Machine-learned estimates follow: all values approximate what the named method would give, and none is a calculation or measurement. Some random noise has been added.

Our ML-r²SCAN estimate of the dopant segregation energy (positive if the dopant prefers the semiconductor interior to every interface site) for the In-on-Si substitution in the interfacial region of titanium (hcp)/silicon (001) (remark: an idealized interface) is about -1.4 eV.
For the Li_i defect where thulium meets SiGe (110) (remark: an idealized interface), the ML-r²SCAN interfacial segregation energy is -0.9 eV.
The ML-HSE06 functional places the binding energy of the complex for neutral defects (positive means attraction) for O_Si-Pd_Si in diamond cubic elemental silicon (Fd-3m) at 1.89 eV.
With exchange and correlation described by ML-r²SCAN, the interface segregation energy (referenced to the dopant inside the semiconductor, negative if the best interface site attracts it) for a substitutional S atom at the lanthanum/germanium (110) interface (remark: an idealized interface) is -4.23 eV.
Here the work of adhesion (energy per area to part the interface into relaxed surfaces, leaving the impurity where the energy is lower) for cobalt aluminide (110) on titanium dioxide (101) (rutile type) with N at 0.56 monolayer coverage where the two meet (remark: this method failed a lab check: a work of adhesion's change between two substrates) is given by ML-r2SCAN+rVV10 as 1.0 J m⁻².
If ML-HSE06 is used for Ti occupying one W site immediately neighbouring H substituting for Se in single-layer tungsten diselenide, the resulting pair dissociation energy (energy needed to split the neutral pair into isolated neutral defects) is 1.08 eV.
